Estimates for ideal, clean interfaces

Q: What does ML-r2SCAN+rVV10 give for tetragonal Ta₅Si₃ (110) on a bcc Cr (110) substrate?
A: The work of separation per unit area is 4.08 J m⁻².

Task: estimate the ML-r2SCAN+rVV10 result for CrB-type TaB (001) on an α-Ga (111) substrate.
Answer: work of separation per unit area 3.2 J m⁻²

Q: What does ML-r2SCAN+rVV10 give for Pm-3m TmTl(110) on Fd-3m Si(100) (remark: this method failed a lab check: work of separation)?
A: The work of separation per unit area is 2.13 J m⁻².

Q: What does ML-r2SCAN+rVV10 give for tetragonal ZrS (001) on a 413 MAX phase AlTi₄N₃ (0001) substrate?
A: The work of separation per unit area is 2.98 J m⁻².

Task: estimate the ML-r2SCAN+rVV10 result for cubic Mo₃Ge (111) on a trigonal NiTe₂ (0001) substrate.
Answer: work of separation per unit area 2.77 J m⁻²

Q: What does ML-r2SCAN+rVV10 give for Ti (0001)/Pd₂Si (10−11) (Fe2P type) (remark: this method has passed no lab check, and failed one on pairs that react)?
A: The interface separation energy is 3.99 J m⁻².

Task: estimate the ML-r2SCAN+rVV10 result for CsCl-type YbIn (110) on a trigonal Te (10-10) substrate (remark: this method failed a lab check: work of separation).
Answer: work of separation per unit area 1.46 J m⁻²

Task: estimate the ML-r2SCAN+rVV10 result for tetragonal Nb₅Se₄ (100) on an orthorhombic BaB₂Se₆ (001) substrate (remark: this method failed a lab check: work of separation).
Answer: work of separation per unit area 0.19 J m⁻²

Q: What does ML-r2SCAN+rVV10 give for Fm-3m NaF(100) on Pm-3m Ca3PN(100)?
A: The work of separation per unit area is 0.48 J m⁻².

Q: What does ML-r2SCAN+rVV10 give for P42/mnm IrO2(100) on R-3c NdAlO3(11-20) (remark: this method failed a lab check: work of separation)?
A: The work of separation per unit area is 3.01 J m⁻².

Q: What does ML-r2SCAN+rVV10 give for trigonal SrZn₂P₂ (0001) on a hexagonal MoS₂ (0001) substrate?
A: The work of separation per unit area is 0.37 J m⁻².

Q: What does ML-r2SCAN+rVV10 give for rhombohedral Ni₃Se₂ (10-11) on a rhombohedral NaScO₂ (10-11) substrate (remark: this method failed a lab check: work of separation)?
A: The work of separation per unit area is 0.55 J m⁻².

Q: What does ML-r2SCAN+rVV10 give for α-Ti₃AlC₂ (0001) on an orthorhombic GdAlO₃ (110) substrate (remark: this method failed a lab check: work of separation)?
A: The work of separation per unit area is 2.58 J m⁻².

Task: estimate the ML-r2SCAN+rVV10 result for α-MoB (001) on an orthorhombic BaCl₂ (100) substrate (remark: this method failed a lab check: work of separation).
Answer: work of separation per unit area 0.67 J m⁻²

Task: estimate the ML-r2SCAN+rVV10 result for cubic HfRu (110) on an orthorhombic Ge₂ON₂ (110) substrate (remark: this method failed a lab check: work of separation).
Answer: work of separation per unit area 2.9 J m⁻²

Task: estimate the ML-r2SCAN+rVV10 result for tetragonal Co₂B (101) on a 1T-PtTe₂ (0001) substrate.
Answer: work of separation per unit area 1.71 J m⁻²